Estimates, from a fitted model

Each compound, then its ML-estimated direct band gap [eV]
Gd2CoGe4O12: 4.1
Si6As: 1.4
Lu2MgBeCd4S9: 3.1
Pt0.291Te0.679S2: 1.6
Zn2Si: 1.8
GeIn6Te10 (P3221): 1.1
Sr7La2Ge3Se16: 2.4
Sn0.99Al0.01S: 1.3
Cu3AsSe3S: 0.74
AgRuBr4: 1.2
Cs2B10H6O19: 7.2
GaP0.98Bi0.02: 2.3
Cs3NO3: 1.5
SnS0.84Se0.16: 1.2
H6C8S0.1NO0.9F: 1.9
WC2Br2O2 (R-3): 1.8
Si0.0244Al0.0016Ge0.966Sn0.008: 0.9
SrErCuSe2.95Te0.05: 2.2
Cd3Ag2Ge2Se8: 1.7
Sb3N5: 2.3
AlZnHO3: 5.6
Cs3CuTeSe9: 1.5
Ca0.96Ba0.04Se: 4.5
In1.6Fe0.4HgS4: 1.6
In0.08Sn0.92S: 1.3
Mo0.3Cu0.001S2.699: 2.2
Na2Si2Pt: 0.68
FeCuW2O8: 1.2
SrTe2: 1.7
EuB4N4: 2.0
Cs2AgBiBr3.16I2.84 (Fm-3m): 2.2